Predictions of a model fitted to DFT for real and hypothetical materials (not simulated directly):

We ran ML-r²SCAN on the (100) surface of SrInAl (Pnma) and found that its E$_{surf}$ is 0.8 J/m2.

When melt-quenched amorphous (MgO)$_{0.734}$(Sc$_{2}$O$_{3}$)$_{0.266}$ is calculated with ML-r2SCAN+rVV10 (remark: a learned potential made the glass), the volumetric mass density is 3.4 g/cm3.

We ran ML-r²SCAN on the (201) surface of CaSeO3 (C2/c) (from the bulk band edges) and found that its valence band maximum below the vacuum level is 6.5 eV.

We ran ML-DD-RSH-CAM on the nitrogen vacancy (V(N)) in BaSrBe4N4 (P4/nbm) (remark: further charges may be stable) and found that its transition level ε(+1/0) measured from the VBM is 3.2 eV.

We ran ML-r2SCAN+U on FeMg$_{2}$Cl$_{3}$F$_{3}$ (C2/m) and found that its hole effective mass m$_{h}$* is 25 m₀.

We ran ML-r²SCAN on Sr and Hf on each other's sites in Sr2HfO4 (I4/mmm) (charge: 0) and found that its swap energy ΔE$_{swap}$ for two nearby atoms is 4.1 eV.

We ran ML-r²SCAN on Rh$_{4}$Mg$_{3}$P (R$\bar{3}$m) and found that its ω$_{p}$ is 4.2 eV.

We ran ML-r²SCAN on a-HfO$_{2}$ covered by largely disordered Ti$_{3}$Ni (remark: a learned potential made the glass) and found that its unrelaxed work of separation is 4.2 J/m2.

We ran ML-r2SCAN with HSE06 band edges on La at the Ba position (LaBa) in Al$_{4}$BaO$_{7}$ (Pnma) (at the allowed chemical potentials that minimize its formation energy) (remark: further charges may be stable) and found that its E$_{form}$ (E$_{F}$ at midgap) is -0.8 eV.

We ran ML-HSE06 + SOC on the Si/Si heterojunction on Si$_{0.75}$Ge$_{0.25}$(001) (remark: this method failed a lab check) and found that its conduction band step from the first layer to the second layer is 0.0 eV.

When melt-quenched amorphous Ge$_{27}$As$_{4}$Se$_{69}$ (at.%) is calculated with ML-r2SCAN+rVV10 (remark: a learned potential made the glass), the Young's modulus is 14 GPa.

We ran ML-r2SCAN+rVV10 on the Pd(001)/Ta$_{2}$C(01$\bar{1}$1) (anti-CdI2 structure) interface (remark: this method failed a lab check) and found that its interfacial work of separation is 4.6 J/m2.

We ran ML-r2SCAN+rVV10 with HSE06 band edges on Cmce P(010) on R-3m RbDyS2(11-20), fit 2 (remark: 4f levels left out) and found that its valence band step from RbDyS$_{2}$ to P is 1.1 eV.

We ran ML-r²SCAN on AgTlTeO$_{4}$ (I$\bar{4}$) and found that its formation energy from the elements is -0.7 eV per atom.

We ran ML-r²SCAN on ZrCd$_{2}$F$_{8}$ (I$\bar{4}$2m) and found that its electron effective mass m* is 0.5 m₀.

We ran ML-r²SCAN on amorphous Fe36B47Al17 (remark: a learned potential made the glass) and found that its formation energy relative to the pure elements is 0.0 eV per atom.

When the Lu$_{5}$Si$_{3}$/Si(001) metal-semiconductor junction, with segregated Zn is calculated with ML-r²SCAN, the interfacial energy is 0.8 J/m2.

When SiOS (P2$_{1}$/c) is calculated with ML-HSE, the electronic dielectric constant is 3.2.

We ran ML-r²SCAN on a-ZrO$_{2}$ covered by crystalline Ta$_{3}$NbC$_{4}$ (remark: a learned potential made the glass) and found that its unrelaxed work of separation is 2.0 J/m2.

We ran ML-r2SCAN+rVV10 on melt-quenched amorphous Ge$_{9}$Sb$_{19}$Se$_{22}$S$_{50}$ (at.%) (remark: a learned potential made the glass) and found that its volumetric mass density is 3.7 g/cm3.

We ran ML-HSE06 + SOC on the GaP$_{1-x}$Sb$_{x}$ (x = 0.75)/In$_{0.5}$Al$_{0.5}$As$_{0.5}$P$_{0.5}$ heterojunction on InP(001) (remark: this method failed a lab check) and found that its conduction band step from GaP$_{0.25}$Sb$_{0.75}$ to In$_{0.5}$Al$_{0.5}$As$_{0.5}$P$_{0.5}$ is 0.0 eV.

When the NiAl(110)/ZnF$_{2}$(100) (rutile structure) interface is calculated with ML-r2SCAN+rVV10 with HSE06 band edges, the electron barrier height is 1.2 eV.

We ran ML-r²SCAN on a-Ti$_{39}$Fe$_{28}$Co$_{22}$P$_{11}$ (at.%) (remark: a learned potential made the glass; the modulus is about 15% above a fully relaxed glass's) and found that its Young's modulus is 139 GPa.

We ran ML-r2SCAN+U on SnGeVO$_{6}$ (P4$_{2}$nm) (temperature: 300 K) and found that its lattice contribution to thermal conductivity in the isotopically pure limit is 17 W/(m K).

When a dilute Al solute in Sn (I41/amd) is calculated with ML-r²SCAN, the solution enthalpy referenced to the pure solute element is 0.4 eV.

When the Si$_{0.53125}$Ge$_{0.4375}$Sn$_{0.03125}$/Si$_{1-x}$Sn$_{x}$ (x = 0.0625) heterojunction on Si$_{0.25}$Ge$_{0.75}$(001) is calculated with ML-HSE06 + SOC (remark: this method failed a lab check), the valence band step from Si$_{0.9375}$Sn$_{0.0625}$ to Si$_{0.53125}$Ge$_{0.4375}$Sn$_{0.03125}$ is 0.2 eV.

When GaAs covered by a-Sc$_{0.7}$N$_{0.3}$Se$_{1.65}$ is calculated with ML-r2SCAN with hybrid band edges (remark: a learned potential made the glass; this method failed a lab check), the conduction-edge offset (barrier for electrons) is 1.0 eV.

When CsRb2BeF5 (C2/m) is calculated with ML-r²SCAN, the electron effective mass m* is 0.5 m₀.

When amorphous Ge35Si9Sb8S34Te14 is calculated with ML-HSE (remark: a learned potential made the glass), the predicted band gap excluding tail states is 1.8 eV.

When ordered Mg$_{0.75}$Cd$_{0.25}$O (Pmmm) is calculated with ML-r2SCAN0, the predicted E$_{g}$ is 5.0 eV.

We ran ML-r²SCAN on Ag$_{2}$GeP$_{4}$O$_{8}$ (P4/mmm) and found that its shear modulus μ is 17 GPa.

We ran ML-HSE06 on a learned potential's paths on O migration by the vacancy mechanism in HfO2 (P42/mnm) (charge: -2, path: the easiest) and found that its migration energy barrier is 1.2 eV.